Estimated by a model fitted to DFT

Calculations on a nearest-neighbor pair of a H interstitial and substitutional Cd on the Hf sublattice in baddeleyite-type HfO2 with surrogate HSE06 (remark: shallow levels aren't counted) yield a E(+1/0) − E_VBM of 0.81 eV.